Surrogate-model predictions

surrogate HSE run on zincblende carborundum, O incorporated on the C sublattice adjacent to Co incorporated on the C sublattice (O_C–Co_C) (remark: shallow levels aren't counted) finished: (2+/1+) CTL above the VBM = 0.71 eV
ML-predicted HSE run on diamond cubic Si [Fd-3m], Ga on Si's site next to I on Si's site (remark: shallow levels aren't counted) finished: (1+/0) CTL above the VBM = 0.98 eV
ML-HSE run on wurtzite zinc(II) oxide [P6₃mc], Te incorporated on the O sublattice adjacent to N incorporated on the O sublattice (Te_O–N_O) (remark: shallow levels aren't counted) finished: (1+/0) CTL above the VBM = 1.24 eV
ML-predicted HSE run on hexagonal gallium(III) nitride, S incorporated on the N sublattice adjacent to Na incorporated on the Ga sublattice (S_N–Na_Ga) (remark: shallow levels aren't counted) finished: (1+/0) CTL above the VBM = 0.38 eV